Machine-learning estimates, not calculations

When a single Na atom replacing Zr and the Ba-on-Zr substitution on neighbouring sites in monoclinic ZrO2 is calculated with ML-HSE06, the binding energy (positive if they attract) (Ba_Zr(+1) + Na_Zr(-1) → Ba_Zr–Na_Zr(0)) is 1.87 eV.
When interstitial Cl next to interstitial F in MgO [Fm-3m] is calculated with ML-predicted HSE06, the binding energy of the +1 complex is 1.05 eV.
When the Sn-on-Si substitution next to P on the Si sublattice in 3C-SiC [F-43m] is calculated with surrogate HSE06, the binding energy (positive if they attract) (between neutral defects) is 0.02 eV.
When C on B's site next to interstitial Li in cubic BAs is calculated with ML-HSE06, the neutral-state association energy is 1.29 eV.